# Values estimated by a neural network for known or invented materials (not first-principles results)

With ML-r2SCAN+rVV10, we obtain for orthorhombic perovskite-structured CaTiO3 (100) covered by Mo (110) (remark: this method failed a lab check) a work of separation of 1.9 J/m².
With ML-r2SCAN+rVV10, we obtain for the CuZn (110)/1L-SnO junction a unrelaxed work of separation of 0.9 J/m².
With ML-DFT-r2SCAN, we obtain for a (001) slab of Sr5YIn6 in Immm a surface energy of 0.7 J/m².
Calculations on La4Y2Sc2PPd8 in P3 with ML-DFT-r2SCAN yield a plasma frequency of 2.3 eV.